# A fitted model's guesses for real and hypothetical materials (not calculations)

## β-Al1.5In0.5O3/β-Al0.5In0.25Ga1.25O3 interface on a (010) β-In0.25Ga1.75O3 substrate
an ML model of a dielectric-dependent hybrid + spin-orbit coupling results
remark: this method failed a lab check
valence-band edge of β-Al1.5In0.5O3 above that of β-Al0.5In0.25Ga1.25O3: -0.34 eV

## SrGeO3/Sr0.5Pb0.5Sn0.25Ti0.75O3 interface on a (001) SrTiO3 substrate
an ML model of a dielectric-dependent hybrid + spin-orbit coupling results
remark: this method failed a lab check
valence-band edge of SrGeO3 above that of Sr0.5Pb0.5Sn0.25Ti0.75O3: -0.88 eV

## β-Al1.25Ga0.75O3/β-Al0.75Ga1.25O3 interface on a (010) β-AlIn0.5Ga0.5O3 substrate
an ML model of a dielectric-dependent hybrid + spin-orbit coupling results
remark: this method failed a lab check
valence-band edge of β-Al1.25Ga0.75O3 above that of β-Al0.75Ga1.25O3: -0.10 eV

## SrHf0.5Ge0.5O3/CaSnO3 interface on a (001) NdGaO3 substrate
an ML model of a dielectric-dependent hybrid + spin-orbit coupling results
remark: this method failed a lab check
valence-band edge of SrHf0.5Ge0.5O3 above that of CaSnO3: 0.29 eV

## SrHf0.75Ti0.25O3/AgNbO3 interface on a (001) LaScO3 substrate
an ML model of a dielectric-dependent hybrid + spin-orbit coupling results
remark: this method failed a lab check
valence-band edge of SrHf0.75Ti0.25O3 above that of AgNbO3: -1.06 eV

## β-Al1.25Ga0.75O3/β-In0.25Ga1.75O3 interface on a (001) β-Al0.5Ga1.5O3 substrate
an ML model of a dielectric-dependent hybrid + spin-orbit coupling results
remark: this method failed a lab check
valence-band edge of β-Al1.25Ga0.75O3 above that of β-In0.25Ga1.75O3: -0.24 eV

## K0.5Na0.5TaO3/NaTaO3 interface on a (001) SrTiO3 substrate
an ML model of a dielectric-dependent hybrid + spin-orbit coupling results
remark: this method failed a lab check
valence-band edge of K0.5Na0.5TaO3 above that of NaTaO3: 0.13 eV

## YScO3/PbZr0.75Hf0.25O3 interface on a (001) PbSnO3 substrate
an ML model of a dielectric-dependent hybrid + spin-orbit coupling results
remark: this method failed a lab check
valence-band edge of YScO3 above that of PbZr0.75Hf0.25O3: -0.75 eV

## β-In0.5Ga1.5O3/β-Al0.75In0.25GaO3 interface on a (010) β-AlIn0.25Ga0.75O3 substrate
an ML model of a dielectric-dependent hybrid + spin-orbit coupling results
remark: this method failed a lab check
valence-band edge of β-In0.5Ga1.5O3 above that of β-Al0.75In0.25GaO3: 0.04 eV

## β-Ga2O3/β-AlIn0.25Ga0.75O3 interface on a (010) β-In0.25Ga1.75O3 substrate
an ML model of a dielectric-dependent hybrid + spin-orbit coupling results
remark: this method failed a lab check
valence-band edge of β-Ga2O3 above that of β-AlIn0.25Ga0.75O3: 0.10 eV

## PbTi0.5Ge0.5O3/Ca0.5Pb0.5SnO3 interface on a (001) LSAT substrate
an ML model of a dielectric-dependent hybrid + spin-orbit coupling results
remark: this method failed a lab check
valence-band edge of PbTi0.5Ge0.5O3 above that of Ca0.5Pb0.5SnO3: 0.10 eV

## Y0.5Bi0.5Al0.5Lu0.5O3/KTaO3 interface on a (001) KTaO3 substrate
an ML model of a dielectric-dependent hybrid + spin-orbit coupling results
remark: this method failed a lab check
valence-band edge of Y0.5Bi0.5Al0.5Lu0.5O3 above that of KTaO3: 1.08 eV

## LaGa0.5Lu0.5O3/Ba0.5Sr0.5Zr0.75Sn0.25O3 interface on a (001) Ba0.5Ca0.5ZrO3 substrate
an ML model of a dielectric-dependent hybrid + spin-orbit coupling results
remark: this method failed a lab check
valence-band edge of LaGa0.5Lu0.5O3 above that of Ba0.5Sr0.5Zr0.75Sn0.25O3: 0.77 eV

## Ca0.5Pb0.5Zr0.75Hf0.25O3/LaScO3 interface on a (001) BiScO3 substrate
an ML model of a dielectric-dependent hybrid + spin-orbit coupling results
remark: this method failed a lab check
valence-band edge of Ca0.5Pb0.5Zr0.75Hf0.25O3 above that of LaScO3: 1.08 eV

## β-Al1.25Ga0.75O3/β-Al0.75In0.5Ga0.75O3 interface on a (001) β-Al1.5Ga0.5O3 substrate
an ML model of a dielectric-dependent hybrid + spin-orbit coupling results
remark: this method failed a lab check
valence-band edge of β-Al1.25Ga0.75O3 above that of β-Al0.75In0.5Ga0.75O3: -0.46 eV

## Ba0.5Sr0.5ZrO3/Sr0.5Pb0.5HfO3 interface on a (001) Ca0.5Pb0.5Zr0.75Ti0.25O3 substrate
an ML model of a dielectric-dependent hybrid + spin-orbit coupling results
remark: this method failed a lab check
valence-band edge of Ba0.5Sr0.5ZrO3 above that of Sr0.5Pb0.5HfO3: -1.26 eV

## Ca0.5Pb0.5Sn0.75Ti0.25O3/NaSbO3 interface on a (001) LSAT substrate
an ML model of a dielectric-dependent hybrid + spin-orbit coupling results
remark: this method failed a lab check
valence-band edge of Ca0.5Pb0.5Sn0.75Ti0.25O3 above that of NaSbO3: 1.89 eV

## K0.5Ag0.5TaO3/Y0.5Bi0.5Al0.25Sc0.75O3 on KTaO3(001)
an ML model of a dielectric-dependent hybrid + spin-orbit coupling results
remark: this method failed a lab check
valence-band edge of K0.5Ag0.5TaO3 above that of Y0.5Bi0.5Al0.25Sc0.75O3: -0.76 eV

## YGa0.75Lu0.25O3/LaSc0.5Lu0.5O3 on KTaO3(001)
an ML model of a dielectric-dependent hybrid + spin-orbit coupling results
remark: this method failed a lab check
valence-band edge of YGa0.75Lu0.25O3 above that of LaSc0.5Lu0.5O3: -0.29 eV

## β-In0.25Ga1.75O3/β-AlIn0.5Ga0.5O3 interface on a (010) β-Al0.25Ga1.75O3 substrate
an ML model of a dielectric-dependent hybrid + spin-orbit coupling results
remark: this method failed a lab check
valence-band edge of β-In0.25Ga1.75O3 above that of β-AlIn0.5Ga0.5O3: 0.01 eV

## β-Al1.25Ga0.75O3/β-Al0.5In0.25Ga1.25O3 interface on a (001) β-Al0.5Ga1.5O3 substrate
an ML model of a dielectric-dependent hybrid + spin-orbit coupling results
remark: this method failed a lab check
valence-band edge of β-Al1.25Ga0.75O3 above that of β-Al0.5In0.25Ga1.25O3: -0.29 eV

## La0.5Y0.5ScO3/YGaO3 interface on a (001) SrTiO3 substrate
an ML model of a dielectric-dependent hybrid + spin-orbit coupling results
remark: this method failed a lab check
valence-band edge of La0.5Y0.5ScO3 above that of YGaO3: 0.17 eV

## Ca0.5Pb0.5HfO3/SrHfO3 interface on a (001) BaZr0.75Ti0.25O3 substrate
an ML model of a dielectric-dependent hybrid + spin-orbit coupling results
remark: this method failed a lab check
valence-band edge of Ca0.5Pb0.5HfO3 above that of SrHfO3: 1.38 eV

## Sr0.5Ca0.5HfO3/SrSn0.75Ti0.25O3 interface on a (001) BaSn0.5Ge0.5O3 substrate
an ML model of a dielectric-dependent hybrid + spin-orbit coupling results
remark: this method failed a lab check
valence-band edge of Sr0.5Ca0.5HfO3 above that of SrSn0.75Ti0.25O3: -0.05 eV

## β-Al1.25Ga0.75O3/β-In0.25Ga1.75O3 interface on a (−201) β-Al0.5In0.5GaO3 substrate
an ML model of a dielectric-dependent hybrid + spin-orbit coupling results
remark: this method failed a lab check
valence-band edge of β-Al1.25Ga0.75O3 above that of β-In0.25Ga1.75O3: -0.29 eV

## BaHf0.75Ti0.25O3/LaAl0.5Lu0.5O3 interface on a (001) Ba0.5Pb0.5TiO3 substrate
an ML model of a dielectric-dependent hybrid + spin-orbit coupling results
remark: this method failed a lab check
valence-band edge of BaHf0.75Ti0.25O3 above that of LaAl0.5Lu0.5O3: -0.47 eV

## KTaO3/YLuO3 interface on a (001) BaSnO3 substrate
an ML model of a dielectric-dependent hybrid + spin-orbit coupling results
remark: this method failed a lab check
valence-band edge of KTaO3 above that of YLuO3: -0.17 eV

## YInO3/KTa0.75Sb0.25O3 on KTa0.25Sb0.75O3(001)
an ML model of a dielectric-dependent hybrid + spin-orbit coupling results
remark: this method failed a lab check
valence-band edge of YInO3 above that of KTa0.75Sb0.25O3: 0.47 eV

## PbSnO3/Ba0.5Ca0.5ZrO3 on PbHfO3(001)
an ML model of a dielectric-dependent hybrid + spin-orbit coupling results
remark: this method failed a lab check
valence-band edge of PbSnO3 above that of Ba0.5Ca0.5ZrO3: 0.95 eV

## SrTiO3/BaSn0.5Ge0.5O3 interface on a (001) BiAl0.25Sc0.75O3 substrate
an ML model of a dielectric-dependent hybrid + spin-orbit coupling results
remark: this method failed a lab check
valence-band edge of SrTiO3 above that of BaSn0.5Ge0.5O3: 0.47 eV

## KTa0.25Nb0.75O3/KTaO3 interface on a (001) KTaO3 substrate
an ML model of a dielectric-dependent hybrid + spin-orbit coupling results
remark: this method failed a lab check
valence-band edge of KTa0.25Nb0.75O3 above that of KTaO3: 0.16 eV

## β-Al0.75In0.25GaO3/β-Al1.25Ga0.75O3 interface on a (010) β-Al0.25In0.25Ga1.5O3 substrate
an ML model of a dielectric-dependent hybrid + spin-orbit coupling results
remark: this method failed a lab check
valence-band edge of β-Al0.75In0.25GaO3 above that of β-Al1.25Ga0.75O3: 0.08 eV